crystal & space group & method & result \\
\hline
SrTiBi2TeSe5 & Pnma & ML-r²SCAN+rVV10 & electron effective mass me* along the c direction 3 mₑ \\
Ca2NiRh3 & Fmmm & ML-r2SCAN & λ_dip (reflectance) 483 nm \\
La6Lu9Fe3Si4C12 & P4/mmm & ML-r2SCAN & 400–700 nm absorption cross section per volume of a sphere in water in the small-particle limit 16 μm²/μm³ \\
MgNi2(BO3)2 & Pnnm & ML-r²SCAN+U & vibrational free energy F_vib at T = 600 K 15 meV atom⁻¹ \\
K3BiF6 & P2_1/c & ML-HSE06 & predicted lowest direct energy gap with spin–orbit effects 5.6 eV \\
NiRu3 & I4/mmm & ML-r2SCAN & current spin polarisation P -12 % \\
Sr4Zn3SnRu2 & R3m & ML-r2SCAN & ρλ along the most favorable axis 21 ×10⁻¹⁶ Ω m² \\
Y3RuAl3Sn2 & P-62m & ML-r2SCAN & second-order elastic constant C12 49 GPa \\
Ba2MgAsP & Cmc2_1 & ML-r²SCAN+rVV10 and r²SCAN & polaronic hole mass 0.7 mₑ \\
ordered Ti0.2Zr0.8C & I4/mmm & ML-r2SCAN & average interband dielectric loss factor ε″ over the 800–2500 nm band 28 \\
Ir2SnSb2 & P6_3/mmc & ML-r2SCAN & plasmonic quality factor −ε1/ε2 at 633 nm 0.1 \\
Li8Y9Mg6In4Ag3 & Fmm2 & ML-r2SCAN & vF,rms 3.1 ×10⁵ m/s \\